Surrogate-model predictions

{"compound": "B-terminated TiB₂(0001) (aluminium diboride type) covered by Sn(100)", "method": "surrogate r2SCAN+rVV10", "remark": "this method has passed no lab check, and failed one on pairs that react", "work of separation [J/m²]": 2.2}
{"compound": "D03 Fe₃Al(100)/hexagonal TaS₂(0001)", "method": "surrogate r2SCAN+rVV10", "work of separation [J/m²]": 2.6}
{"compound": "hcp Er(101̄1)/hexagonal MoTe₂(0001)", "method": "surrogate r2SCAN+rVV10", "remark": "this method failed a lab check: work of separation", "work of separation [J/m²]": 1.7}
{"compound": "P63/mcm Sc5Si3(10-10) on Fm-3m Ag(111)", "method": "surrogate r2SCAN+rVV10", "work of separation [J/m²]": 2.3}
{"compound": "P63/mmc Tl(0001) on P-3m1 Sc2C(0001)", "method": "surrogate r2SCAN+rVV10", "work of separation [J/m²]": 2}
{"compound": "hcp Er(101̄1)/tetragonal TiAl(101)", "method": "surrogate r2SCAN+rVV10", "work of separation [J/m²]": 2.7}
{"compound": "fcc Pb(100)/TaN(101̄0) [P6̄2m]", "method": "surrogate r2SCAN+rVV10", "work of separation [J/m²]": 2.1}
{"compound": "Im-3m Mo(100) on Fm-3m Au(110)", "method": "surrogate r2SCAN+rVV10", "work of separation [J/m²]": 3.6}